compound; space group; theory; result
FeNi2S4; C2/m; ML-r²SCAN; plasma energy 2.33 eV
Zr₅Nb₂₁Cu₁₅Bi₁₇; Pm, #6; ML-r²SCAN; plasma energy 1.91 eV
Co5NiIr6; Immm; ML-r²SCAN; plasma energy 4.42 eV
Sr4MgPt3; Pmmm; ML-r²SCAN; plasma energy 3.47 eV
LiNi₆Si₄; P6̄m2, #187; ML-r²SCAN; plasma energy 3.41 eV
YTi₂Sn₂TeRu₂; P4/mmm, #123; ML-r²SCAN; plasma energy 2.66 eV
La₃Mg₂In; P4/mmm, #123; ML-r²SCAN; plasma energy 2.80 eV
PdSi₂Se₆; C2/m, #12; ML-r²SCAN+rVV10; plasma energy 1.24 eV
Cr8WSr2; C2/m; ML-r²SCAN; plasma energy 1.53 eV
ScZrTa₃Os₅; R3m, #160; ML-r²SCAN; plasma energy 3.79 eV
Cr₃Se₈; R3̄, #148; ML-r²SCAN; plasma energy 1.20 eV
La5NiCu4; P4/mmm; ML-r²SCAN; plasma energy 4.68 eV
Ta₂Al₂TeOs₂₄W₄; Pc, #7; ML-r²SCAN; plasma energy 3.09 eV
Ba₂Ca₂Zn₂B₃H₃Ir₄; Cm, #8; ML-r²SCAN; plasma energy 2.69 eV
ZrHgSiTe; P1; ML-r²SCAN, from the Fermi surface; average unscreened plasma frequency 2.14 eV
Li₆AlGa₃Pd₄Rh₁₈; P4mm, #99; ML-r²SCAN; plasma energy 4.33 eV